At the ML-DFT-r2SCAN level, Fr2Mg(SeO4)2·6H2O (P21/c) shows an estimated band gap of 4.9 eV.
At the ML-r²SCAN+rVV10 level, hexagonal BN(0001) deposited on NiSi2(111) (remark: this method failed a lab check) shows a W_sep of 0.4 J/m2.
At the ML-DFT-HSE06 level, ScNpO4 (C2/c) shows a ΔEf of -3.4 eV per atom.
According to ML-DFT-HSE06, CeSbS (Pnma) has an estimated band gap of 0.1 eV.
At the ML-DFT-r2SCAN level, Rh3Pd2Mg2Y3 (P4/mmm) shows an estimated band gap of 0.0 eV.
At the ML-r²SCAN with hybrid band edges level, an a-Y0.7V0.3O1.8/InAs gate stack (remark: a learned potential made the glass; this method failed a lab check) shows a conduction-edge offset (insulator relative to the semiconductor) of 2.6 eV.
According to ML-DFT-r2SCAN, NbMnGa (Pnma) has an estimated band gap of 0.0 eV.
At the ML-r²SCAN+rVV10 level, C8H9NO9Zn (P-1) (temp. 300 K) shows a lattice thermal conductivity κ_pure of isotopically pure material of 2.0 W/mK.
At the ML-DFT-PBEsol level, Mn3Co2Ni5Ge5 (P6/mmm) shows a room-temperature resistivity of 43 μΩ-cm.
At the ML-r²SCAN+rVV10 level, Fm-3m RbCl(100) on P21/c Ag2SiSe3(001) (remark: this method failed a lab check) shows a W_sep of 0.3 J/m2.
According to ML-HSE06 with spin–orbit coupling, the InAlAs (12.5% In)–Si heterointerface, strained to Si0.75Ge0.25 (001) (remark: this method failed a lab check) has a valence band offset ΔEv (positive if lower in the second layer) of 0.0 eV.
At the ML-r²SCAN+U level, FeBiZn2O6 (P21/c) shows a conduction-band effective mass of 0.4 m0.